crystal & method & remark & energy of formation from the elements [eV atom⁻¹] \\
\hline
Sb0.32La0.31Te0.19Se0.18 glass & ML-r2SCAN+rVV10 & a learned potential made the glass & -1.0 \\
TeTiOx glass (Te:Ti = 78:22) & ML-r2SCAN+rVV10 & a learned potential made the glass & -1.6 \\